Crystal  Symmetry  Case  Theory  Remark  Result
CaSc2O4  Fd-3m, No. 227  V_{O} center  ML-DD-RSH-CAM  further charges may be stable  charge-state transition level (+/0) referenced to the VBM 5.26 eV
amorphous SiO2/HfO2 interface modified by an oxide layer of 75 at.% Mo and 25 at.% B on a cation basis  -  -  ML-DFT (r2SCAN)  a learned potential made the glass; this method failed a lab check; the HfO2 is largely crystalline  ΔV_th -0.229 V
amorphous SiO2/HfO2 with an oxide layer of 75% Sr and 25% Sn  -  -  ML-DFT (r2SCAN)  a learned potential made the glass; this method failed a lab check; the HfO2 is largely crystalline  ΔV_th -0.914 V
amorphous Se74Ta26 oxide  -  -  ML-DFT (r2SCAN)  a learned potential made the glass  energy of formation -1.87 eV/atom
La3ErCr10CoSi8  I-42m, No. 121  (1 0 2) slab  ML-DFT (r2SCAN)  -  surface energy σ 1.54 J/m^2
P42/mnm TaO2(110) on Pnma CaH2(001), fit 3  -  -  ML-r²SCAN+rVV10 with HSE06 band edges  this method failed a lab check  φ_Bn 1.32 eV
crystalline Mo3Pd on amorphous HfO2  -  -  ML-DFT (r2SCAN)  a learned potential made the glass; this method failed a lab check  effective gate work function φ_m,eff 4.10 eV
β-Al0.75In0.25GaO3/β-Al1.25Ga0.75O3, (−201) orientation, at the in-plane lattice constant of β-Ga2O3  -  -  an ML model of a dielectric-dependent hybrid + spin-orbit coupling  this method failed a lab check  E_c(β-Al1.25Ga0.75O3) - E_c(β-Al0.75In0.25GaO3) 0.49 eV
Am6Fe4Sb3As3P4  I4/mmm, No. 139  -  ML-DFT (r2SCAN)  -  formation energy per atom -0.83 eV/atom
Bi24AgHg7Br40  I-4m2, No. 119  -  ML-HSEsol  -  estimated energy gap 0.03 eV
AgHg2BS4  Cm, No. 8  (0 1 0) slab  ML-DFT (r2SCAN)  -  surface energy σ 0.20 J/m^2
Ti7Al2Cu29Se6O16  Cmme, No. 67  -  ML-DFT (r2SCAN)  -  room-temperature resistivity 50 μΩ·cm